Predictions of a model fitted to DFT for possibly hypothetical materials:

Calculations on Al(111) on top of CoSi$_2$(110) with ML-r2SCAN+rVV10 (remark: this method failed a lab check) yield a work of separation of 2.72 J m-2.